# Learned estimates of DFT results

We ran ML-r2SCAN meta-GGA on Au2PdSr (space group #193) and found that its interband contribution to ε2 at 5 eV is 4.58.

We ran ML-r2SCAN meta-GGA on InCaSrN (space group #63) and found that its interband contribution to ε2 at 5 eV is 4.07.

When GaRh3Y2 (space group #166) is calculated with ML-r2SCAN meta-GGA, the interband contribution to ε2 at 5 eV is 7.15.

We ran ML-r2SCAN meta-GGA on Ca3AlSb2Rh2 (space group #166) and found that its interband contribution to ε2 at 5 eV is 6.86.

When Sr5Sc5Ge2Sb3Pt10 (space group #119) is calculated with ML-r2SCAN meta-GGA, the interband contribution to ε2 at 5 eV is 8.24.

When AuPt8Si2 (space group #71) is calculated with ML-r2SCAN meta-GGA, the interband contribution to ε2 at 5 eV is 6.57.

We ran ML-r2SCAN meta-GGA on Ba2GeGa3Sn4 (space group P-4m2) and found that its interband contribution to ε2 at 5 eV is 5.37.

When Zn2Rh (space group I4/mmm) is calculated with ML-r2SCAN meta-GGA, the interband contribution to ε2 at 5 eV is 8.26.

We ran ML-r2SCAN meta-GGA on AlZnPd4Hf2 (space group #164) and found that its interband contribution to ε2 at 5 eV is 8.7.

When Ga2YbGe2 (space group #164) is calculated with ML-r2SCAN meta-GGA, the interband contribution to ε2 at 5 eV is 9.4.

When Rh2Ga2In3Y3 (space group #129) is calculated with ML-r2SCAN meta-GGA, the interband contribution to ε2 at 5 eV is 7.39.

We ran ML-r2SCAN meta-GGA on SnZn2Ca2 (space group #25) and found that its interband contribution to ε2 at 5 eV is 5.27.